Estimates, from a fitted model

# ML-estimated formation enthalpy [eV/atom]; ML-estimated volume per atom [Å³]; ML-estimated melting temperature [K]; ML-estimated bulk modulus [GPa]; ML-estimated Debye temperature θ_D [kelvins]
LuP4HO12: -2.61 12.63 1061 49 403
Ce1 Mo3 Nb1 O10: -2.59 11.89 1743 170 476
F11 Nb2 Tl1: -3.03 16.07 484 15 187
Cr2 Cu1 Li2 O7 Pb1: -1.86 11.43 1343 80 398
Au2 Mn1 Pb1: -0.13 19.02 936 80 122
cubic Cl6 Cs2 N1 Na1 (Fm-3m, No. 225): -1.41 28.5 636 15 167
NbAl₁.₅₄Cu₀.₄₆: -0.46 15.35 1823 160 524
Na3H8: -0.13 11.62 427 14 439
K1 Ni1: 0.16 33.1 712 16 160
cubic As3 Ba4 (I-43d, No. 220): -1.26 34.9 1619 36 180
B1 Cl4 Li1: -1.45 23.2 346 10 190
Fe2 O12 W3: -2.00 15.66 1436 63 321
TiV2O7: -2.61 15.24 1414 58 435
Na2TeMoO7: -1.79 13.91 988 46 347
rhombohedral Co15 Ga2 Nd2 (R-3m, No. 166): -0.15 13.62 1442 130 322
Al₀.₉₈Au₀.₀₂N: -1.61 10.44 2615 210 889
CoF4: -1.63 12.53 373 18 272
InTiRh2: -0.73 15.39 1916 190 335
Br1 O4 Y3: -3.72 16.80 2366 100 384
rhombohedral Sb2 Sn3 Te6 (R-3m, No. 166): -0.25 31.9 818 34 170
Nb8 Sb41: -0.15 26.2 1065 63 239
NdHS: -1.72 17.05 1820 90 369
V2Te5: -0.33 25.5 1038 37 174